Estimated by a model fitted to DFT

tetragonal Nd2O2Te(103)/pyrite-type RuSe2(100) interface by surrogate r2SCAN+rVV10 -> work of separation (WoS) 0.88 J/m²
P4/mmm TaRu(101) on I4/mmm WSi2(001) by surrogate r2SCAN+rVV10 -> work of separation (WoS) 4.42 J/m²
ferroelectric orthorhombic ZrO2(110)/tetragonal BaTiO3(100) interface by surrogate r2SCAN+rVV10 -> work of separation (WoS) 1.93 J/m²
I4/mcm CoSn2(110) on P42/mnm TiO2(101) by surrogate r2SCAN+rVV10 (remark: this method failed a lab check: work of separation) -> work of separation (WoS) 0.94 J/m²
CsCl-type LiTl(110)/cubic K2PtCl6(110) interface by surrogate r2SCAN+rVV10 (remark: this method failed a lab check: work of separation) -> work of separation (WoS) 0.95 J/m²
P4/nmm PrOBr(001) on Fd-3m C(100) by surrogate r2SCAN+rVV10 -> work of separation (WoS) 0.53 J/m²
fcc Au(111)/tetragonal HfH2(112) interface by surrogate r2SCAN+rVV10 -> work of separation (WoS) 2.67 J/m²
orthorhombic Ca2Si(001)/orthorhombic YCuS2(101) interface by surrogate r2SCAN+rVV10 -> work of separation (WoS) 1.24 J/m²
A15 Nb3Au(110)/marcasite-type CuSe2(010) interface by surrogate r2SCAN+rVV10 -> work of separation (WoS) 3.91 J/m²
δ-NbN(100)/orthorhombic YGe3(010) interface by surrogate r2SCAN+rVV10 -> work of separation (WoS) 1.97 J/m²
Ta(110) deposited on BaF2(110) by surrogate r2SCAN+rVV10 (remark: this method failed a lab check: a work of adhesion's change between two substrates) -> interfacial cleavage energy 0.69 J/m²
Pt3Sn(111) deposited on GaN(11−20) by surrogate r2SCAN+rVV10 (remark: this method failed its lab check) -> interfacial cleavage energy 2.1 J/m²
tetragonal V8N(110)/hexagonal TaS2(0001) interface by surrogate r2SCAN+rVV10 -> work of separation (WoS) 2.94 J/m²
Pd(111) on YSi(111) (CrB structure) by surrogate r2SCAN+rVV10 (remark: this method has passed no lab check, and failed one on pairs that react) -> interfacial cleavage energy 3.7 J/m²
anti-ThCr2Si2-type Gd2BiO2(001)/tetragonal Nb5Se4(110) interface by surrogate r2SCAN+rVV10 -> work of separation (WoS) 2.05 J/m²
cubic TiRu(110)/tetragonal Ba2OTe(001) interface by surrogate r2SCAN+rVV10 (remark: this method failed a lab check: work of separation) -> work of separation (WoS) 1 J/m²
tetragonal TaMoN(001)/CrB-type TaB(111) interface by surrogate r2SCAN+rVV10 -> work of separation (WoS) 2.86 J/m²
cubic LaNi2(111)/hexagonal Cr2AlC(0001) interface by surrogate r2SCAN+rVV10 -> work of separation (WoS) 3.03 J/m²
Tl(0001) deposited on LiCl(001) by surrogate r2SCAN+rVV10 (remark: this method failed a lab check: a work of adhesion's change between two substrates) -> interfacial cleavage energy 0.31 J/m²
Cmc21 Cs2Se3(110) on R-3m KLaTe2(0001) by surrogate r2SCAN+rVV10 -> work of separation (WoS) 0.39 J/m²
Pd(111) deposited on ScPO4(100) by surrogate r2SCAN+rVV10 (remark: this method failed a lab check: a work of adhesion's change between two substrates) -> interfacial cleavage energy 0.83 J/m²
C2/m Nb2Se(001) on P-421m AgYTe2(101) by surrogate r2SCAN+rVV10 (remark: this method failed a lab check: work of separation) -> work of separation (WoS) 0.72 J/m²
D03 LaMg3(110)/tetragonal TiAlN2(001) [rock salt (100)] interface by surrogate r2SCAN+rVV10 -> work of separation (WoS) 1.73 J/m²
orthorhombic W2C(010)/rhombohedral MgCN2(01-12) interface by surrogate r2SCAN+rVV10 (remark: this method failed a lab check: work of separation) -> work of separation (WoS) 1.58 J/m²